{"formula": "Sr2TaN3", "sg": "C2/c", "xc": "ML-r²SCAN", "K [GPa]": 77}
{"formula": "manganese niobium vanadium silicide MnNb4VSi2", "sg": "C2/m", "xc": "ML-r²SCAN", "K [GPa]": 173}
{"formula": "BaPuV6RhO20", "sg": "P21/c", "xc": "ML-r²SCAN", "K [GPa]": 46}
{"formula": "MgBAsO", "sg": "Pmc21", "xc": "ML-r²SCAN", "K [GPa]": 101}
{"formula": "C4H4SnN3P3", "sg": "Pnma", "xc": "ML-r²SCAN+rVV10", "K [GPa]": 19}
{"formula": "lanthanum tin telluride La10Sn3Te3", "sg": "P-62m", "xc": "ML-r²SCAN", "K [GPa]": 50}
{"formula": "hafnium zinc germanide HfZnGe2", "sg": "P4/nmm", "xc": "ML-r²SCAN", "K [GPa]": 115}
{"formula": "C12H10N4O3", "sg": "P-1", "xc": "ML-r²SCAN+U+rVV10", "K [GPa]": 11}